Machine-learning estimates, not calculations

| crystal | case | functional | remark | 0/-1 charge-state transition energy above the VBM [eV] |
|---|---|---|---|---|
| low quartz (SiO2) | N on O's site next to interstitial O | ML-estimated HSE06 | shallow levels aren't counted | 3.78 |